Estimates, from a fitted model

# ML-estimated thermal conductivity [W/(m K)]; ML-estimated enthalpy of formation [eV atom⁻¹]; ML-estimated Debye temperature θ_D [K]
Ba0.9Sr0.1F2 is 3.58, -4.18, 290
IrGe3 is 9.0, -0.11, 290
VYb3O7 (Fm-3m, #225) is 2.16, -3.43, 400
Mo4GdLa4KO20 is 2.55, -2.93, 340
Ba3Si2HWN7 is 2.69, -1.14, 340
Ba5As9S18 is 0.99, -0.93, 210
Fe3CsTe3 is 1.09, -0.42, 150
Zr0.9Y0.1O1.91 is 2.96, -3.80, 550
NiPTe2 is 9.7, -0.21, 210
NiNb2S6 is 7.2, -0.92, 300
Rb0.96K0.04AsO2 is 1.28, -1.70, 210
Sr0.15Ca2.85SbP is 1.62, -1.24, 310
MgP2Sn is 7.8, -0.42, 350
Mn3Si2Se6 is 3.07, -0.71, 200
CoHoS is 4.00, -1.28, 320
In3Fe7 is 14.8, 0.07, 300